# A fitted model's guesses for known or invented materials

With ML-r2SCAN meta-GGA, we obtain for Sc2Pt4V3 in Cmce an intraband plasma frequency of 1.90 eV. With ML-r2SCAN meta-GGA, we obtain for Mn2Fe24Co6Ni in C2/m an intraband plasma frequency of 4.91 eV. With ML-r2SCAN meta-GGA, we obtain for Sr2Rh4Fe3As in P2/c an intraband plasma frequency of 2.09 eV. With ML-r2SCAN meta-GGA, we obtain for Pa2In3Cu12Pt15 in I4mm an intraband plasma frequency of 3.42 eV. With ML-r2SCAN meta-GGA, we obtain for Ba3Ru2SbO9 in P63/mmc an intraband plasma frequency of 0.52 eV. Calculations on Y8RuIn2 in Cm with ML-r2SCAN meta-GGA yield an intraband plasma frequency of 1.45 eV. With ML-r2SCAN meta-GGA, we obtain for MgPdCuZn in F-43m an intraband plasma frequency of 8.54 eV. Calculations on WIr2Al8 in P4/mmm with ML-r2SCAN meta-GGA yield an intraband plasma frequency of 4.19 eV. Calculations on Si12Ni3Rh in Pm-3m with ML-r2SCAN meta-GGA yield an intraband plasma frequency of 4.11 eV. Calculations on TaV2Sb in Ama2 with ML-r2SCAN meta-GGA yield an intraband plasma frequency of 1.80 eV. Calculations on CaRh5Sn2 in Immm with ML-r2SCAN meta-GGA yield an intraband plasma frequency of 3.55 eV. Calculations on Mg3Pd4Sn in R-3m with ML-r2SCAN meta-GGA yield an intraband plasma frequency of 6.47 eV. With ML-r2SCAN meta-GGA, we obtain for Ca2FeB10 in Pbam an intraband plasma frequency of 1.31 eV. Calculations on Cu5Ga3 in Amm2 with ML-r2SCAN meta-GGA yield an intraband plasma frequency of 7.38 eV. With ML-r2SCAN meta-GGA, we obtain for Mg7Al2Ga2Ag7Rh4 in Immm an intraband plasma frequency of 4.89 eV. With ML-r2SCAN meta-GGA, we obtain for Al7CoCu42Ag6Ge8 in Imma an intraband plasma frequency of 3.68 eV. With ML-r2SCAN meta-GGA, we obtain for WCrCoIr in Pmmm an intraband plasma frequency of 5.16 eV. With ML-r2SCAN meta-GGA, we obtain for LaFeIr8C2 in P222_1 an intraband plasma frequency of 2.60 eV. With ML-r2SCAN meta-GGA, we obtain for Ni2ZnGa2 in P-3m1 an intraband plasma frequency of 6.11 eV. With ML-r2SCAN meta-GGA, we obtain for Ba2Ru2Cu4P5 in I4/mmm an intraband plasma frequency of 3.58 eV. With ML-r2SCAN meta-GGA, we obtain for CrSnPdPtRh3 in P-1 an intraband plasma frequency of 2.78 eV. Calculations on Y2MgAl3 in P4/mmm with ML-r2SCAN meta-GGA yield an intraband plasma frequency of 3.98 eV. With ML-r2SCAN meta-GGA, we obtain for Sc3Ti12Ga in P4/mmm an intraband plasma frequency of 1.96 eV. With ML-r2SCAN meta-GGA, we obtain for Mg2Ru2Sn in P4/mbm an intraband plasma frequency of 2.84 eV.